formula	symmetry	case	method	remark	result
La24Al7MoO48 (lanthanum aluminum molybdenum oxide)	P1, no. 1	-	ML-r2SCAN	-	formation energy -3.56 eV/atom
MnSn2Te4 (manganese tin telluride)	R-3m, no. 166	-	ML-r2SCAN+rVV10	-	plasma frequency 2.41 eV
Hf8Fe4PtF2 (hafnium iron platinum fluoride)	R32, no. 155	(0001)-oriented surface	an ML model of the study of adsorption in HSE06 (starting from r2SCAN's structures)	-	adsorption energy of OH by HSE06 -2.12 eV
Sr3Pd16O32 (strontium palladium oxide)	P-1, no. 2	-	ML-r2SCAN	-	estimated band gap 0.00 eV
Na5ErW4O16 (sodium erbium tungsten oxide)	I4_1/a, no. 88	-	ML-GW (G0W0@r2SCAN)	4f levels left out	estimated band gap 7.29 eV
GeV3O9	P-1, no. 2	-	ML-r2SCAN+U	-	formation energy -2.23 eV/atom
amorphous Si59Al27P14 oxide	-	-	ML-r2SCAN+rVV10	a learned potential made the glass	Young's modulus 70 GPa
β-Al0.75Ga1.25O3/β-Al1.5In0.25Ga0.25O3 on β-Al0.25Ga1.75O3(010)	-	-	an ML model of a dielectric-dependent hybrid+SOC	this method failed a lab check	electron barrier from the first layer into the second 0.18 eV
Tl4SiSe4	Cc	-	ML-HSEsol	-	static dielectric constant 26.4
Cs2YTh2InS7	Cmce, no. 64	at 300 kelvin	ML-r2SCAN+rVV10	-	isotopically pure lattice thermal conductivity 1.27 W/(m K)
Ag2SnSeO2	Cmc2_1, no. 36	-	ML-DD-RSH-CAM with spin-orbit coupling	-	estimated band gap 1.42 eV
melt-quenched amorphous Ge7As23Te16Se54 (at.%)	-	-	an ML model of a learned potential	-	density 4.45 g/cm³